Surrogate-model predictions

L12 VIr3(111) with a cubic ZrRu(110) overlayer was studied in estimated r²SCAN+rVV10, where its W_sep equals 5.03 J m⁻².
Within estimated r²SCAN+rVV10, perovskite YScO3(110) with a kagome CoSn(20-21) overlayer (remark: this method failed a lab check: work of separation) is found to have a W_sep of 1.15 J m⁻².
CsCl-type NdCd(110) with a cubic Ba3SnO(110) overlayer was studied in estimated r²SCAN+rVV10, where its W_sep equals 1.05 J m⁻².
tetragonal SrMoO4(101) with a tetragonal CoSn2(101) overlayer was studied in estimated r²SCAN+rVV10 (remark: this method failed a lab check: work of separation), where its W_sep equals 0.43 J m⁻².
Within estimated r²SCAN+rVV10, orthorhombic CsS(010) with a tetragonal Hf2Ge(112) overlayer (remark: this method failed a lab check: work of separation) is found to have a W_sep of 2.22 J m⁻².
tetragonal Ti4O5(001) with a rock-salt InTe(100) overlayer was studied in estimated r²SCAN+rVV10, where its W_sep equals 0.99 J m⁻².
tetragonal TiAl(001) with an orthorhombic Fe3Al2Si4(001) overlayer was studied in estimated r²SCAN+rVV10, where its W_sep equals 4.4 J m⁻².
Within estimated r²SCAN+rVV10, orthorhombic Pt3Ge2(001) with a hexagonal Co(0001) overlayer is found to have a W_sep of 2.66 J m⁻².
Im-3m Nb(110) on F-43m InP(111)B was studied in estimated r²SCAN+rVV10 (remark: this method failed a lab check: work of separation), where its W_sep equals 3.44 J m⁻².
monoclinic HfS3(001) with a hexagonal V2AlC(0001) overlayer was studied in estimated r²SCAN+rVV10 (remark: this method failed a lab check: work of separation), where its W_sep equals 3.41 J m⁻².
R-3m PdCoO2(01-12) on C2/c V2Se9(110) was studied in estimated r²SCAN+rVV10 (remark: this method failed a lab check: work of separation), where its W_sep equals 0.89 J m⁻².
hexagonal Ti2InN(0001) with an orthorhombic NbB(010) overlayer was studied in estimated r²SCAN+rVV10, where its W_sep equals 4.47 J m⁻².